Machine-learning estimates, not calculations

orthorhombic Ru2Si(001) on a tetragonal Pt3Ge(211) substrate / surrogate r2SCAN+rVV10 / work of separation W_sep 3.77 J m-2
orthorhombic Mo2C(010) on a cubic Nb(111) substrate / surrogate r2SCAN+rVV10 / work of separation W_sep 5.38 J m-2
cubic PbSe(110) on a cubic Cu2O(110) substrate / surrogate r2SCAN+rVV10 / work of separation W_sep 1.43 J m-2
cubic SrO(100) on a monoclinic PbTi3O7(001) substrate / surrogate r2SCAN+rVV10 / work of separation W_sep 1.19 J m-2
cubic BaNbO3(100) on a cubic ThGe(100) substrate / surrogate r2SCAN+rVV10 / work of separation W_sep 1.51 J m-2
orthorhombic TaB(001) on a tetragonal Ba2ZrO4(001) substrate / surrogate r2SCAN+rVV10 (remark: this method failed a lab check: work of separation) / work of separation W_sep 1.8 J m-2
tetragonal MgGeAs2(001) on a cubic CsPbBr3(100) substrate / surrogate r2SCAN+rVV10 / work of separation W_sep 0.62 J m-2
cubic ZrN(100) on a tetragonal Zr3Te(100) substrate / surrogate r2SCAN+rVV10 / work of separation W_sep 2.16 J m-2
trigonal Cs2PtC2(10-10) on a tetragonal BaTiO3(110) substrate / surrogate r2SCAN+rVV10 / work of separation W_sep 0.43 J m-2
I41md NbAs(101) on Cmcm CaTi2O4(010) / surrogate r2SCAN+rVV10 / work of separation W_sep 2 J m-2
Fm-3m ThO2(111) on R-3m RbErO2(0001) / surrogate r2SCAN+rVV10 / work of separation W_sep 0.19 J m-2
tetragonal YSi2(001) on a trigonal AgScSe2(0001) substrate / surrogate r2SCAN+rVV10 (remark: this method failed a lab check: work of separation) / work of separation W_sep 1.29 J m-2
tetragonal WSi2(110) on a tetragonal CoSn2(110) substrate / surrogate r2SCAN+rVV10 / work of separation W_sep 2.27 J m-2
orthorhombic Cu3Ge(001) on an orthorhombic RuAl2(101) substrate / surrogate r2SCAN+rVV10 (remark: this method failed a lab check: work of separation) / work of separation W_sep 3.03 J m-2
W(110) on a LaScO3(010) (orthorhombic perovskite structure) substrate / surrogate r2SCAN+rVV10 (remark: this method failed a lab check: a work of adhesion's change between two substrates) / work of separation W_sep 1.67 J m-2
orthorhombic CaAg(010) on a rhombohedral IrF3(10-11) substrate / surrogate r2SCAN+rVV10 (remark: this method failed a lab check: work of separation) / work of separation W_sep 3.86 J m-2
tetragonal CuAu(001) on a tetragonal Ca4As2O(101) substrate / surrogate r2SCAN+rVV10 (remark: this method failed a lab check: work of separation) / work of separation W_sep 1.97 J m-2
cubic Au(111) on a cubic PaIr3(100) substrate / surrogate r2SCAN+rVV10 / work of separation W_sep 2.93 J m-2
hexagonal GaS(0001) on a cubic BaF2(110) substrate / surrogate r2SCAN+rVV10 / work of separation W_sep 0.24 J m-2
Pt(111) on a TaN-terminated TaN(11−21) (ε-TaN structure) substrate / surrogate r2SCAN+rVV10 (remark: this method has passed no lab check, and failed one on pairs that react) / work of separation W_sep 3.84 J m-2
hexagonal Tm(0001) on a cubic TaRuSb(110) substrate / surrogate r2SCAN+rVV10 (remark: this method failed a lab check: work of separation) / work of separation W_sep 3.42 J m-2
cubic NbRh3(100) on a rhombohedral Pd20Te7(01-12) substrate / surrogate r2SCAN+rVV10 / work of separation W_sep 4 J m-2
tetragonal Mo2N(100) on a hexagonal Ti(10-11) substrate / surrogate r2SCAN+rVV10 / work of separation W_sep 4.59 J m-2
hexagonal Ni3N(10-11) on a tetragonal CoSn2(101) substrate / surrogate r2SCAN+rVV10 / work of separation W_sep 3.4 J m-2